Approximate values from a learned model for materials that may not exist

Q: What does ML-r2SCAN meta-GGA give for monoclinic BiSc6Si2Se3 (space group C2/m, #12)?
A: The total DOS at the Fermi energy calculated with SOC is 0.239 per eV per atom.

Q: What does ML-r2SCAN meta-GGA give for hexagonal Ti3Hf8LaLiN13 (space group P6_3/mmc, #194)?
A: The total DOS at the Fermi energy calculated with SOC is 0.258 per eV per atom.

Q: What does ML-r2SCAN meta-GGA give for monoclinic Au4Ni2Ga4Zn2Li (space group P2_1/m, #11)?
A: The total DOS at the Fermi energy calculated with SOC is 0.303 per eV per atom.

Q: What does ML-r2SCAN meta-GGA give for tetragonal Ge2PtAl3 (space group P4/mmm, #123)?
A: The total DOS at the Fermi energy calculated with SOC is 0.276 per eV per atom.

Q: What does ML-r2SCAN meta-GGA give for ZrCoRuIn (space group F-43m)?
A: The total DOS at the Fermi energy calculated with SOC is 0.185 per eV per atom.

Task: estimate the ML-r2SCAN meta-GGA result for Sr3NbFe2Bi2O5 (space group P-4m2).
Answer: total DOS at the Fermi energy calculated with SOC 0.170 per eV per atom

Task: estimate the ML-r2SCAN meta-GGA result for orthorhombic Zn3Y2Ge3 (space group Pmmm, #47).
Answer: total DOS at the Fermi energy calculated with SOC 0.363 per eV per atom

Task: estimate the ML-r2SCAN meta-GGA result for hexagonal AlRu3Sc2 (space group P6_3/mmc, #194).
Answer: total DOS at the Fermi energy calculated with SOC 0.67 per eV per atom

Q: What does ML-r2SCAN meta-GGA give for TiMn6Sn6 (space group P6/mmm)?
A: The total DOS at the Fermi energy calculated with SOC is 0.549 per eV per atom.

Task: estimate the ML-r2SCAN meta-GGA result for tetragonal Al3ZnPt4Sr2 (space group P-4m2, #115).
Answer: total DOS at the Fermi energy calculated with SOC 0.437 per eV per atom

Task: estimate the ML-r2SCAN meta-GGA result for orthorhombic Zn8Au2Hf (space group Immm, #71).
Answer: total DOS at the Fermi energy calculated with SOC 0.252 per eV per atom

Q: What does ML-r2SCAN meta-GGA give for trigonal Mg2NiSi3 (space group P3m1, #156)?
A: The total DOS at the Fermi energy calculated with SOC is 0.278 per eV per atom.